NaLuTe2 in R-3m, point defect H_i, at the chemical potential limit most favorable to the defect | ML-r²SCAN+rVV10 with HSE06 band edges (remark: further charges may be stable) | ΔHf (EF = E_VBM + Eg/2): 1.88 eV
WMoSe2S2 in P-6m2, point defect Si_W, at the chemical potential limit most favorable to the defect | ML-r²SCAN+rVV10 with HSE06 band edges (remark: further charges may be stable) | ΔHf (EF = E_VBM + Eg/2): 2.32 eV
SrO in Fm-3m, interstitial N | an ML model of the study of a defect (r²SCAN, against HSE06's band edges) (remark: further charges may be stable) | defect formation energy at mid-gap under the most favorable growth conditions: 4.50 eV
YFe3IrAs12 in R-3, O on As's site, in the growth that favours it most | ML-r²SCAN with HSE06 band edges (remark: further charges may be stable) | ΔHf (EF = E_VBM + Eg/2): 2.47 eV
Si(CN2)2 (silicon dicarbodiimide) in Pn-3m, point defect H_i | an ML model of the study of a defect (r²SCAN, against HSE06's band edges) (remark: further charges may be stable) | defect formation energy at mid-gap under the most favorable growth conditions: 1.91 eV
Mg2Sn2AsP3 in C2, Ni on Mg's site | an ML model of the study of a defect (r²SCAN+rVV10, against HSE06's band edges) (remark: further charges may be stable) | defect formation energy at mid-gap under the most favorable growth conditions: 1.60 eV
ordered Hg0.5Zn0.5S in P-4m2, point defect I_S, at the chemical potential limit most favorable to the defect | ML-r²SCAN with HSE06 band edges (remark: further charges may be stable) | ΔHf (EF = E_VBM + Eg/2): 0.85 eV
Ca6Sb2AsP in P21/c, Ge on P's site, in the growth that favours it most | ML-r²SCAN+rVV10 with HSE06 band edges (remark: further charges may be stable) | ΔHf (EF = E_VBM + Eg/2): 1.12 eV
Cu5Ag6B2O18 in R3c, point defect O_i, at the chemical potential limit most favorable to the defect | ML-r²SCAN with HSE06 band edges (remark: further charges may be stable) | ΔHf (EF = E_VBM + Eg/2): 1.66 eV
ordered Hf0.75Ti0.25O2 in P-1, point defect Sc_Hf | an ML model of the study of a defect (r²SCAN, against HSE06's band edges) (remark: further charges may be stable) | defect formation energy at mid-gap under the most favorable growth conditions: 0.46 eV
Mg2Zn3Hg3O8 in C2/c, point defect N_O | an ML model of the study of a defect (r²SCAN, against HSE06's band edges) (remark: further charges may be stable) | defect formation energy at mid-gap under the most favorable growth conditions: 4.51 eV
Sr3MoO6 in R-3, point defect Nb_Mo | an ML model of the study of a defect (r²SCAN, against HSE06's band edges, with one trapped carrier's self-interaction removed) (remark: further charges may be stable) | defect formation energy at mid-gap under the most favorable growth conditions: 0.84 eV
LaY2Ag3F12 in P-6, point defect Y_i, at the chemical potential limit most favorable to the defect | ML-r²SCAN with HSE06 band edges (remark: further charges may be stable) | ΔHf (EF = E_VBM + Eg/2): 4.78 eV
Mg2TaN3 in C2/m, point defect Ti_Ta, at the chemical potential limit most favorable to the defect | ML-r²SCAN with HSE06 band edges (remark: further charges may be stable) | ΔHf (EF = E_VBM + Eg/2): 0.39 eV
InSbSe in Pm, O on Se's site, in the growth that favours it most | ML-r²SCAN+rVV10 with HSE06 band edges (remark: further charges may be stable) | ΔHf (EF = E_VBM + Eg/2): 0.85 eV
BeS (beryllium monosulfide) in F-43m, point defect F_S, at the chemical potential limit most favorable to the defect | ML-r²SCAN with HSE06 band edges (remark: further charges may be stable) | ΔHf (EF = E_VBM + Eg/2): 1.48 eV